Neural-network predictions (not simulated directly)

Compound  Space group  Method  Electrical resistivity at 300 K [μΩ·cm]
Th₃Cr₂Sn₃  P4₂/mmc  ML-PBEsol  114
Ca2Mg2Pt6Ti9  R-3m  ML-PBEsol  101
LaBe₂Te₂IrRu  Cm  ML-PBEsol  57
V₇RhO₁₇  P2/c  ML-PBEsol  99
La3Y2NbN6  C2/m  ML-r²SCAN  41.2
SrHo3Al5Au2  P2/m  ML-r²SCAN  49
Ir₂Au₂Sn  P3  ML-r²SCAN  37.1
YCoNiB2  I-4m2  ML-r²SCAN  13.4
VNi₂Pt  I4/mmm  ML-r²SCAN  17.0
Y₃V₂S  P-1  ML-r²SCAN  190
Pd₃₀Zn₄As  Amm2  ML-r²SCAN  29.7
CaPt₄K₂  Immm  ML-r²SCAN  15.8
Fe₅AlB₄  Pmmm  ML-r²SCAN  36.7
Ti₆IrAs₂  P-62m  ML-r²SCAN  66
Y₃Ni₈Ag  P4₂/nmc  ML-PBEsol with spin–orbit coupling  30.3
Y₈Sc₃As₂S₃  I4/mmm  ML-r²SCAN  95
Rb₂LiCu₃Au₈  C2/m  ML-r²SCAN  14.5
SrIr₂Al₉  P6/mmm  ML-r²SCAN  18.5
Sc₄Bi₂Br₃  P-3m1  ML-r²SCAN  120
Mo₄C  P2₁/c  ML-r²SCAN  49
MgRhCo2  Imm2  ML-PBEsol with spin–orbit coupling  10.2
SrPtZn  P2₁/m  ML-PBEsol with spin–orbit coupling  19.8
Mn₃As  Cmcm  ML-r²SCAN  67
La2Bi2SbRh4Au6  Cmcm  ML-r²SCAN  59